formula; space group; theory; longitudinal g_max [mV m/N]
triclinic WFePd2O6; P1, triclinic; ML-r2SCAN+U and HSE06; 67
Sc4Te3Se3; Cm; ML-r2SCAN+rVV10 and r2SCAN; 30
cubic TaLi3O4; I-43m, cubic; ML-r²SCAN; 1
Bi3InSe6; R3m; ML-r2SCAN+rVV10 and r2SCAN; 113